Machine-learning estimates for possibly hypothetical materials (not calculations):

SrBeAl4O8 in Imm2
functional: ML-r2SCAN meta-GGA
hole mass: 4.6 m_e

CrC4O4F6 in P-1
functional: ML-r²SCAN+U+rVV10
hole mass: 25.5 m_e

CrTiBr6 in P-31c, #163
functional: ML-r²SCAN+U
hole mass: 7.8 m_e

ScTaNa2O6 in R3, #146
functional: ML-r²SCAN+U
hole mass: 6.3 m_e

Re2SiP2 in P-4c2, #116
functional: ML-r2SCAN meta-GGA
hole mass: 0.65 m_e

Cs2Ru3O8 in P6322, #182
functional: ML-r2SCAN meta-GGA
hole mass: 3.6 m_e

K2Li2CeO4 in C2/m, #12
functional: ML-r2SCAN meta-GGA
hole mass: 5.4 m_e

Rb4CaPu3O12 in Im-3m
functional: ML-r²SCAN+U
hole mass: 2.45 m_e

Ti4PoIrO12 in P-1, #2
functional: ML-r²SCAN+U
hole mass: 4.7 m_e

Cu2FeAlO5 in Pna21
functional: ML-r²SCAN+U+rVV10
hole mass: 5.7 m_e

Mg3Sc10N12 in R3, #146
functional: ML-r2SCAN meta-GGA
hole mass: 0.70 m_e

Zr7W16SbO64 in R3, #146
functional: ML-r2SCAN meta-GGA
hole mass: 17.9 m_e

Na2Ag2PuSe4 in C2/m
functional: ML-r2SCAN meta-GGA
hole mass: 1.13 m_e

Sr(SbO)2(PO4)2 in Fdd2, #43
functional: ML-r²SCAN+U
hole mass: 2.11 m_e

NiCoP2S6 in C2, #5
functional: ML-r²SCAN+rVV10
hole mass: 2.71 m_e

Sr2SbO2SBr in P21/m, #11
functional: ML-r²SCAN+rVV10
hole mass: 2.13 m_e

Ba2LaHf4AgS6O6 in P21, #4
functional: ML-r2SCAN meta-GGA
hole mass: 1.58 m_e

K3TaTeSe3 in R3m, #160
functional: ML-r²SCAN+rVV10
hole mass: 1.41 m_e

NaCa3Al5SiO13 in P1
functional: ML-r2SCAN meta-GGA
hole mass: 11.2 m_e

CuAgUS3 in Cmcm, #63
functional: ML-r²SCAN+rVV10
hole mass: 4.7 m_e

TlMg2SbO6 in P21/c
functional: ML-r2SCAN meta-GGA
hole mass: 3.6 m_e

TaNbTl2Mo2O12 in I41md
functional: ML-r2SCAN meta-GGA
hole mass: 2.06 m_e

YTa(PO4)2(SO4) in Cc, #9
functional: ML-r2SCAN meta-GGA
hole mass: 5.5 m_e

CeTl4Pd2PbF16 in P3, #143
functional: ML-r2SCAN meta-GGA
hole mass: 9.9 m_e

CsInUTe5 in Cmcm, #63
functional: ML-r²SCAN+rVV10
hole mass: 1.83 m_e

TlPaBr6 in R-3, #148
functional: ML-r²SCAN+rVV10
hole mass: 1.71 m_e

C4H7K3O12P2 in P-1, #2
functional: ML-r²SCAN+rVV10
hole mass: 25.7 m_e

RbAuBr2Cl in C2/m, #12
functional: ML-r²SCAN+rVV10
hole mass: 0.259 m_e

BiZnTe2Br in P21/m, #11
functional: ML-r²SCAN+rVV10
hole mass: 0.61 m_e

CuMnCrO4 in Imma, #74
functional: ML-r²SCAN+rVV10
hole mass: 2.56 m_e

PdSiF6 in R-3, #148
functional: ML-r2SCAN meta-GGA
hole mass: 16.6 m_e

K2Ca(H2P2O7)2·2H2O in P-1
functional: ML-r²SCAN+U
hole mass: 23.4 m_e